Crystal; Space group; System; Theory; Remark; Result
In0.75Al0.25As0.875Sb0.125/Ga0.8125Al0.1875As0.6875Sb0.3125 on InAs(001); -; -; ML-HSE06 with spin–orbit coupling; this method failed a lab check; conduction-band offset (Ga0.8125Al0.1875As0.6875Sb0.3125 minus In0.75Al0.25As0.875Sb0.125) 0.2 eV
cubic ScAl3 (110)/cubic CsAu (110); -; -; ML-r2SCAN+rVV10 with HSE06 band edges; this method failed a lab check; n-type SBH -0.1 eV
Al2O3/crystalline W3HfN4 interface, with 4.5 interfacial O atoms per nm²; -; -; ML-r2SCAN; a learned potential made the glass; work of separation W_sep without relaxation 3.8 J m⁻²
Ba2TiS4; P21/c, #14; -; ML-HSE06; -; high-frequency dielectric constant 4.9
Al2O3/crystalline Fe3Ta interface; -; -; ML-r2SCAN; a learned potential made the glass; work of separation W_sep without relaxation 2.8 J m⁻²
BiIn7Sb8O28; C2, #5; -; ML-r2SCAN; -; bulk modulus K 140 GPa
LaNaMgS3; P21/m, #11; (001) surface plane, from the bulk band edges; ML-r2SCAN; -; ionization potential 5.3 eV
As8Te78S14 glass (at.%); -; -; ML-r2SCAN; a learned potential made the glass; ε(0) 33